A fitted model's guesses for possibly hypothetical materials (not calculations)

Calculations on Ba$_{39}$Se$_{34}$Zr$_{27}$ glass with ML-r2SCAN+rVV10 (remark: a learned potential made the glass) yield a volumetric mass density of 5.03 g/cm^3.
With ML-DFT (r2SCAN), we obtain for SrNdAlGeO$_6$ (I$\bar{4}$) a hole effective mass of 2.02 m0.
Calculations on the P–Mn antisite pair in MnP$_3$ (R$\bar{3}$m) (charge: 0) with ML-DFT (r2SCAN) yield an energy required to interchange two atoms on nearby lattice sites of 2.85 eV.
Calculations on SiYTaO$_x$N$_y$ glass (Si:Y:Ta = 46:33:21, O:N = 75:25) with ML-DFT (r2SCAN) (remark: a learned potential made the glass) yield a predicted gap with tail states of 3.06 eV.
Calculations on Sr and Sn on each other's sites in Sr2GaSn (P21/m) (charge: 0) with ML-DFT (r2SCAN) yield an energy required to interchange two atoms on nearby lattice sites of 3.01 eV.
Calculations on the Pd(111)–RhSi(001) (FeSi type) interface with ML-r2SCAN+rVV10 (remark: this method failed a lab check) yield a separation work of 3.78 J/m2.
Calculations on the (113) surface of Ba24CrZr5S36 (P-1) with ML-DFT (r2SCAN) yield an E$_{surf}$ of 0.47 J/m2.
With ML-r2SCAN+rVV10, we obtain for Al$_4$As$_2$Ge$_2$Se (C2/m) a shear elastic modulus of 28.7 GPa.